# A fitted model's guesses for known or invented materials

crystal; space group; case; theory; remark; result
CaSbO₃; P2₁/c; -; ML-r2SCAN with spin–orbit coupling; -; spin-splitting parameter α of the conduction band 0.0000 eV Å
SbMgO₃; Cc; -; ML-r2SCAN+rVV10; -; Debye temperature (Θ_D) 508 K
LaRh3Ag2; P6/mmm; -; ML-r2SCAN; -; imaginary part of the interband dielectric function at 0.5 eV 62
NiNb₂S₆; C2/m; -; ML-r2SCAN+rVV10; -; solar absorptance α_s (opaque) 65.0 %
CrAlFeO₄; Imma; -; ML-r2SCAN+U; -; F_vib(298 K) 60 meV per atom
Bi₂AgSe₄; C2/m; -; ML-r2SCAN+rVV10; -; Fermi velocity v_F (rms) 3.17 ×10⁵ m/s
uranium nitride chloride (UNCl); P4/nmm; -; ML-r2SCAN+rVV10 shifted to the HSE06 gap; -; birefringence (λ = 589 nm) 0.49
Ge₂SiO₆; Pnma; -; ML-r2SCAN+rVV10; -; F_vib(1000 K) -125 meV per atom
C₁₂H₁₃N₃S; P-1; at 300 K; ML-r2SCAN; -; thermal diffusivity of the lattice 1.04 mm²/s
TaGe₉; Cmcm; -; ML-r2SCAN; -; dip position in the reflection spectrum 494 nm
TlRb₃O₂; Pnma; -; ML-r2SCAN; -; density of states effective mass for electrons 1.59 m₀
Hf₄Ho₃SmO₁₄; Imm2; at 300 K; ML-r2SCAN; -; lattice thermal conductivity (k_L) 1.70 W m-1 K-1
Ba₂NO₆H₃; P-62m; -; ML-r2SCAN; -; Debye temperature from the mean phonon frequency 1301 K
ZnFe₃Si₂ (21-31) surface; P6/mmm; -; ML-r2SCAN; -; direction-averaged surface stress (tensile positive) 0.99 N/m
YCaO₂; P4/nmm; -; ML-r2SCAN; -; imaginary relative permittivity (2nk) at 633 nm 2.2
KTaO₃(110)–K(110) interface; -; -; ML-r2SCAN+rVV10; -; equilibrium interface separation d_eq 1.42 Å
Cr₂PdMgO₈; P-3; -; ML-r2SCAN; -; elastic stiffness C11 69 GPa
Mg₃Ca₂Sr₆BaSe₁₂; R3; at 300 K; ML-r2SCAN+rVV10; -; median MFP of heat-carrying phonons 25.6 nm
SnIr₂RhAu₂Y₃; Amm2; -; ML-r2SCAN; -; imaginary part of the interband dielectric function at 3 eV 13.6
C₂₄H₂₀Bi₄Se₄; P-1; -; ML-r2SCAN+rVV10; -; predicted direct-gap volume deformation potential a_V 1.07 eV
Cu₂Ti₈ZrPu₂N₄; P-3m1; -; ML-r2SCAN; -; bulk resistivity times mean free path along the axis where the product is largest 52 ×10⁻¹⁶ Ω m²
Ta₃B₄ in contact with GaN(10-10); -; -; ML-r2SCAN with HSE06 band edges; this method failed a lab check; p-SBH 2.30 eV
CaInMnO6; P-31c; -; ML-r2SCAN; -; transport spin polarization P_t 99 %
Pt₈Pd₆MnMg₃Y; Pmm2; -; ML-r2SCAN; -; transport spin polarization P_t 6 %